Surrogate-model predictions

Ti3InN (111) [Pm-3m]/Ag (111) [Fm-3m] junction / ML-predicted r2SCAN+rVV10 / ideal work of separation (W_sep) 2.78 J m⁻²
HfB12 (111) [Fm-3m]/ZrB12 (111) [Fm-3m] junction / ML-predicted r2SCAN+rVV10 / ideal work of separation (W_sep) 6.5 J m⁻²
MgGeN2 (010) [Pna21]/InGaN2 (010) [Pmc21] [wurtzite (10-10)] junction / ML-predicted r2SCAN+rVV10 / ideal work of separation (W_sep) 1.79 J m⁻²
Y3Ge5 (001) [Fdd2]/Ag2ZnSiO4 (010) [Pc] junction / ML-predicted r2SCAN+rVV10 (remark: this method failed a lab check: work of separation) / ideal work of separation (W_sep) 1.45 J m⁻²
PdGe (011) [Pnma]/CaTe (100) [Fm-3m] junction / ML-predicted r2SCAN+rVV10 (remark: this method failed a lab check: work of separation) / ideal work of separation (W_sep) 0.64 J m⁻²
Fd-3m ScNi2(100) on Fd-3m MgCu2(110) / ML-predicted r2SCAN+rVV10 / ideal work of separation (W_sep) 3.32 J m⁻²
K2HgO2 (001) [I4/mmm]/GeO2 (100) [P42/mnm] junction / ML-predicted r2SCAN+rVV10 / ideal work of separation (W_sep) 0.33 J m⁻²
Im-3m Nb(110) on R-3m BaSiF6(11-20) / ML-predicted r2SCAN+rVV10 (remark: this method failed a lab check: work of separation) / ideal work of separation (W_sep) 0.51 J m⁻²
FePt (101) [P4/mmm]/V3Si (100) [Pm-3n] junction / ML-predicted r2SCAN+rVV10 / ideal work of separation (W_sep) 4.5 J m⁻²
I-42d AgAlSe2(103) on I4/m Ba2CaWO6(101) / ML-predicted r2SCAN+rVV10 / ideal work of separation (W_sep) 0.87 J m⁻²
I41/amd WB(001) on I4/mcm Mo2B(101) / ML-predicted r2SCAN+rVV10 / ideal work of separation (W_sep) 4.96 J m⁻²
WC (10-11) [P-6m2]/CaAg (010) [Cmcm] junction / ML-predicted r2SCAN+rVV10 / ideal work of separation (W_sep) 1.85 J m⁻²
CuZn(110) on Si-ended W5Si3(110) (W5Si3 structure) / ML-predicted r2SCAN+rVV10 (remark: this method has passed no lab check, and failed one on pairs that react) / separation work 2.53 J m⁻²
BaO (100) [Fm-3m]/ZnGeP2 (100) [I-42d] junction / ML-predicted r2SCAN+rVV10 / ideal work of separation (W_sep) 1.1 J m⁻²
Bi (0001)/N-terminated MoN (11−20) / ML-predicted r2SCAN+rVV10 (remark: this method has passed no lab check, and failed one on pairs that react) / separation work 0.52 J m⁻²
Ni (001)/Al-terminated Ti3AlC2 (0001) / ML-predicted r2SCAN+rVV10 (remark: this method has passed no lab check, and failed one on pairs that react) / separation work 4.55 J m⁻²
NiGe (001) [Pnma]/Rb2TeCl6 (110) [Fm-3m] junction / ML-predicted r2SCAN+rVV10 (remark: this method failed a lab check: work of separation) / ideal work of separation (W_sep) 0.36 J m⁻²
Bi(0001) on Ca-ended CaSnO3(010) (orthorhombic perovskite structure) / ML-predicted r2SCAN+rVV10 (remark: this method failed a lab check: a work of adhesion's change between two substrates) / separation work 0.36 J m⁻²
ZrTe3 (001) [P21/m]/GeO2 (10-11) [P3121] junction / ML-predicted r2SCAN+rVV10 (remark: this method failed a lab check: work of separation) / ideal work of separation (W_sep) 0.38 J m⁻²
Fddd TiGe2(010) on F-43m AlP(111)A / ML-predicted r2SCAN+rVV10 (remark: this method failed a lab check: work of separation) / ideal work of separation (W_sep) 1.47 J m⁻²
FePt (001) [P4/mmm]/Hf (0001) [P63/mmc] junction / ML-predicted r2SCAN+rVV10 / ideal work of separation (W_sep) 5.72 J m⁻²
Nb3Al2C (110) [P4132]/Bi2MgO6 (110) [P42/mnm] junction / ML-predicted r2SCAN+rVV10 (remark: this method failed a lab check: work of separation) / ideal work of separation (W_sep) 7.02 J m⁻²
Co (110) [Fm-3m]/CaHCl (001) [P4/nmm] junction / ML-predicted r2SCAN+rVV10 (remark: this method failed a lab check: work of separation) / ideal work of separation (W_sep) 0.43 J m⁻²
Pt3Si (10-1) [C2/m]/SrF2 (110) [Fm-3m] junction / ML-predicted r2SCAN+rVV10 (remark: this method failed a lab check: work of separation) / ideal work of separation (W_sep) 1 J m⁻²
Lu (0001) [P63/mmc]/Fe3O4 (110) [Fd-3m] junction / ML-predicted r2SCAN+rVV10 / ideal work of separation (W_sep) 3.81 J m⁻²
I4/mmm Pa(110) on P213 PtAl(110) / ML-predicted r2SCAN+rVV10 / ideal work of separation (W_sep) 4.27 J m⁻²
GaGeTe (0001) [R-3m]/SrHCl (001) [P4/nmm] junction / ML-predicted r2SCAN+rVV10 / ideal work of separation (W_sep) 0.16 J m⁻²
Ca2Ge (100) [Pnma]/CaMg2As2 (0001) [P-3m1] junction / ML-predicted r2SCAN+rVV10 / ideal work of separation (W_sep) 0.89 J m⁻²
MoP2 (010) [Cmc21]/ZrRu (100) [Pm-3m] junction / ML-predicted r2SCAN+rVV10 / ideal work of separation (W_sep) 3.96 J m⁻²
Sr2Ge (001) [Pnma]/ZnO (10-10) [P63mc] junction / ML-predicted r2SCAN+rVV10 / ideal work of separation (W_sep) 1.53 J m⁻²
Pm-3m YPt3(110) on F-43m GaAs(100) / ML-predicted r2SCAN+rVV10 (remark: this method failed a lab check: work of separation) / ideal work of separation (W_sep) 3.01 J m⁻²
Sn (101) [I41/amd]/Ti3Al (0001) [P63/mmc] junction / ML-predicted r2SCAN+rVV10 / ideal work of separation (W_sep) 2.78 J m⁻²